Surrogate-model predictions

When ScPt3(110) grown on diplatinum silicide (112) is calculated with surrogate r2SCAN+rVV10, the work of separation is 4.3 J/m².

We ran surrogate r2SCAN+rVV10 on Ti3AlC(100) grown on ScPtSb(100) (remark: this method failed a lab check: work of separation) and found that its work of separation is 2.5 J/m².

We ran surrogate r2SCAN+rVV10 on V3B2(201) grown on cesium fluoride (110) (remark: this method failed a lab check: work of separation) and found that its work of separation is 0.9 J/m².

We ran surrogate r2SCAN+rVV10 on hafnium silicate (101) grown on sodium azide (01-12) and found that its work of separation is 1.2 J/m².